ML estimates for materials that may not exist (not simulated directly).

ML-DFT-HSE06 run on K1 Mg1 O6 Sc1 Te1 (space group Pc) finished: estimated band gap = 4.8 eV
ML-DFT-HSE06 run on B2 Y3 (space group R-3m) finished: estimated band gap = 0.0 eV
an ML model of an optimally tuned hybrid with spin-orbit coupling run on Ga3 Mg1 P5 Sn1 (space group P1) finished: estimated band gap = 2.3 eV
ML-DFT-HSE06 run on Rb5CrBrCl7 (space group F222) finished: estimated band gap = 4.1 eV
ML-DFT-HSE06 run on Be2 Ni2 O12 Si3 Th1 (space group I4_1/acd) finished: estimated band gap = 5.1 eV
ML-DFT-HSE06 run on Hf6 K1 N1 O11 (space group C2/c) finished: estimated band gap = 5.1 eV
ML-DFT-HSE06 run on Ca3 Ga7 Li3 N12 U1 (space group R-3) finished: estimated band gap = 2.8 eV
ML-DFT-HSE06 run on H26 N2 O4 Se28 Ti1 (space group C2) finished: estimated band gap = 2.1 eV
ML-DFT-HSE06 run on Cs1 Na1 Se3 U1 (space group C2/m) finished: estimated band gap = 2.3 eV
ML-DFT-HSE06 run on O32 Po1 Zr15 (space group P1) finished: estimated band gap = 4.3 eV
ML-HSEsol run on Bi17Y6SbO36 (space group P1) finished: estimated band gap = 3.1 eV
ML-DFT-HSE06 run on Ba18 Fe6 O34 Ti3 (space group C2/m) finished: estimated band gap = 0.9 eV
ML-DFT-HSE06 run on Na2 O6 Sr2 (space group I2_13) finished: estimated band gap = 4.8 eV
ML-DFT-HSE06 run on O5 Pa1 Rb5 (space group C2/m) finished: estimated band gap = 2.6 eV
ML-DFT-HSE06 run on Be1 O3 Zr1 (space group R3m) finished: estimated band gap = 5.5 eV
ML-DFT-HSE06 run on Hf2 O1 Zr1 (space group Pnna) finished: estimated band gap = 0.0 eV
ML-DFT-HSE06 run on In15 Mn1 P8 Sb8 (space group C2) finished: estimated band gap = 0.0 eV
ML-DFT-HSE06 run on La1 Ni6 Po1 V2 W1 (space group P31m) finished: estimated band gap = 0.0 eV
ML-DD-r2SCANH with spin-orbit coupling run on NaAuInGaO4 (space group P21/m) finished: estimated band gap = 2.3 eV
ML-DFT-HSE06 run on Sr6B3Sb2As6Au5 (space group P4mm) finished: estimated band gap = 0.0 eV
ML-DFT-HSE06 run on C16H12O5Zn (space group P2/c) finished: estimated band gap = 3.7 eV
ML-DFT-HSE06 run on Ir1 La5 O4 (space group Fmmm) finished: estimated band gap = 0.0 eV
ML-DFT-HSE06 run on La4 Sb1 Te3 (space group Cmmm) finished: estimated band gap = 0.0 eV
ML-DFT-HSE06 run on As1 Mg2 S1 Te1 Y1 (space group Ama2) finished: estimated band gap = 1.8 eV